Surrogate-model predictions

Compound & Space group & System & Method & Result \\
\hline
HfZrO4 & Pc & Zn on Hf's site next to interstitial O, an ordered alloy & ML-HSE06 & E_bind for (Zn_Hf-O_i)^0 from Zn_Hf^0 + O_i^0 (positive means attraction) 1.48 eV \\
diamond cubic Si & Fd-3m & Pd on Si's site next to interstitial Fe & surrogate HSE06 & E_bind for neutral pair from neutral constituents (positive means attraction) 0.98 eV \\
α-alumina & R-3c, no. 167 & pair made of a chlorine atom occupying an oxygen lattice site and a barium atom occupying an aluminum lattice site & ML-HSE06 & E_bind for (Ba_Al-Cl_O)^+2 from Ba_Al^+1 + Cl_O^+1 (positive means attraction) 0.75 eV \\
ZB indium phosphide & - & pair made of interstitial copper and a niobium atom occupying an indium lattice site & ML-HSE06 & E_bind for neutral pair from neutral constituents (positive means attraction) 0.34 eV \\
alpha-calcium fluoride & - & pair made of a zinc atom occupying a calcium lattice site and a fluorine-on-calcium antisite defect & ML-predicted HSE06 & E_bind for neutral pair from neutral constituents (positive means attraction) 0.63 eV \\
α-gallium nitride & - & pair made of interstitial manganese and interstitial fluorine & surrogate HSE06 & E_bind for (F_i-Mn_i)^+2 from F_i^0 + Mn_i^+2 (positive means attraction) 1.65 eV \\
hexagonal lanthanum oxide & P-3m1, no. 164 & pair made of a potassium atom occupying a lanthanum lattice site and a chlorine atom occupying an oxygen lattice site & ML-HSE06 & E_bind for neutral pair from neutral constituents (positive means attraction) 4.39 eV \\
zincblende zinc selenide & F-43m, no. 216 & pair made of interstitial carbon and an indium atom occupying a zinc lattice site & estimated HSE06 & E_bind for (In_Zn-C_i)^-1 from In_Zn^+1 + C_i^-1 + e⁻ (positive means attraction) 0.73 eV \\